| Crystal | Space group | Case | Method | Remark | Transition level below conduction band (0/-1) [eV] |
|---|---|---|---|---|---|
| monoclinic ordered CuAlSe1.5S0.5 | No. 5 | Mg_Al defect | ML-r2SCAN with HSE06 band edges | further charges may be stable | 2.35 |
| trigonal CaZn2As2 | No. 164 | Ni_Ca defect | ML-DD-RSH-CAM | further charges may be stable | 0.90 |
| Hf7TiO16 | P1 | Al on Ti's site | ML-DD-RSH-CAM | further charges may be stable | 4.05 |
| monoclinic Ba2YScAu2Se6 | No. 11 | K_Ba defect | ML-r2SCAN+rVV10 with HSE06 band edges | further charges may be stable | 1.25 |
| orthorhombic Mg3WN4 | No. 31 | C_N defect | ML-r2SCAN with HSE06 band edges | further charges may be stable | 3.10 |
| SrPdF6 | R-3m | interstitial F | ML-HSE | further charges may be stable | 1.99 |
| Ca2Sn | Pnma | Ca vacancy | ML-HSE | further charges may be stable | 0.40 |
| tetragonal Zr2Pt2GaP | No. 122 | V_P defect | ML-DD-RSH-CAM | further charges may be stable | 0.43 |
| tetragonal Ag2BeSiS4 | No. 82 | V_Ag defect | ML-r2SCAN with HSE06 band edges | further charges may be stable | 3.20 |
| rhombohedral Na4SrAs2 | No. 166 | Na_Sr defect | ML-HSE | further charges may be stable | 1.12 |
| tetragonal AgMg2AlS4 | No. 121 | V_Al defect | ML-r2SCAN+rVV10 with HSE06 band edges | further charges may be stable | 2.09 |
| orthorhombic Sr2PO3V | No. 62 | F_O defect | ML-r2SCAN with HSE06 band edges | further charges may be stable | 0.24 |
| monoclinic Na6Sn6HgSe10 | No. 4 | Na_Sn defect | ML-DD-RSH-CAM | further charges may be stable | 1.25 |
| Rb2Se2 | P-62m | Zn on Se's site | ML-DD-RSH-CAM | further charges may be stable | 0.39 |
| tetragonal LiBF4 | No. 140 | F_i defect | ML-HSE | further charges may be stable | 6.71 |
| BaSi4O9 | P321 | interstitial O | ML-r2SCAN with HSE06 band edges | further charges may be stable | 3.14 |
| rhombohedral Na6LaSb3 | No. 166 | Mg_La defect | ML-HSE | further charges may be stable | 1.01 |
| tetragonal Cu2MgSiTe4 | No. 121 | Co_Mg defect | ML-HSE | further charges may be stable | 0.46 |
| Cu2SiTe3 | Cc | N on Te's site | ML-r2SCAN+rVV10 with HSE06 band edges | further charges may be stable | 0.88 |
| orthorhombic ordered Ti0.3Hf0.7O2 | No. 65 | V_Hf defect | ML-r2SCAN with HSE06 band edges | further charges may be stable | 3.16 |
| trigonal CsFeW2O8 | No. 164 | O_i defect | ML-r2SCAN with HSE06 band edges | further charges may be stable | 1.52 |
| monoclinic AsS2 | No. 5 | F_S defect | ML-HSE | further charges may be stable | 0.84 |
| rhombohedral Ag6Pd3As4S12 | No. 146 | C_As defect | ML-r2SCAN with HSE06 band edges | further charges may be stable | 1.06 |
| orthorhombic Hg2BeTe3 | No. 36 | Li_Hg defect | ML-r2SCAN+rVV10 with HSE06 band edges | further charges may be stable | 1.23 |
| tetragonal AgCd2InS4 | No. 121 | Nb_S defect | ML-DD-RSH-CAM | further charges may be stable | 0.20 |
| tetragonal MgNi3F8 | No. 81 | O_F defect | ML-DD-RSH-CAM | further charges may be stable | 3.90 |
| monoclinic CsSiSe3 | No. 14 | V_Cs defect | ML-r2SCAN+rVV10 with HSE06 band edges | further charges may be stable | 2.24 |
| P-Cu2MoS4 | - | N_S defect | ML-HSE | further charges may be stable | 0.98 |
| monoclinic TaON | No. 14 | W_Ta defect | ML-HSE | further charges may be stable | 0.39 |
| monoclinic BeAs2 | No. 15 | Fe_As defect | ML-r2SCAN with HSE06 band edges | further charges may be stable | 0.76 |
| monoclinic AsSeF | No. 11 | Se_F defect | ML-HSE | further charges may be stable | 1.55 |
| BaAgTeF | P4/nmm | Cd on Ag's site | ML-r2SCAN+rVV10 with HSE06 band edges | further charges may be stable | 0.49 |